Properties predicted by machine learning for possibly hypothetical materials

Calculations on Ni6Ge5 (Pmma) with ML-r2SCAN yield a Poisson ratio of 0.30. With ML-r2SCAN, we obtain for C14H11ClN4O2S (P-1) a Poisson ratio of 0.32. Calculations on RbAg2Se2 (Cm) with ML-r2SCAN yield a Poisson ratio of 0.35. Calculations on MgReH9 (Cmcm) with ML-r2SCAN yield a Poisson ratio of 0.24. With ML-r2SCAN, we obtain for Cu2Si3O8 (C2/m) a Poisson ratio of 0.28. With ML-r2SCAN, we obtain for Tb4Na5Si4O16F (I-4) a Poisson ratio of 0.30. Calculations on Y3Sc3V2IrPt2W16 (P1) with ML-r2SCAN yield a Poisson ratio of 0.31. Calculations on Mg3LaN3 (P2/c) with ML-r2SCAN yield a Poisson ratio of 0.25.